{"formula": "ZrRhBi", "sg": "P63mc", "case": "Rh and Bi on each other's sites, charge: 0", "xc": "ML-r²SCAN", "formation energy of a pair of neighbouring anti-site defects [eV]": 3.79}
{"formula": "Zn21K2Se22", "sg": "P-4m2, No. 115", "case": "carriers: holes", "xc": "ML-HSE06 with spin-orbit coupling where it matters, averaged at 300 K, over all directions", "direction-averaged hole mass from HSE06 [m_e]": 0.79}
{"formula": "Cr3Ge on GaAs(001)", "xc": "ML-r²SCAN", "interfacial energy σ [J m⁻²]": 1.79}
{"formula": "Sn3AsTe4", "sg": "R3m", "case": "(11-20) surface", "xc": "ML-RPBE", "E_ads(H) from RPBE [eV]": 0.19}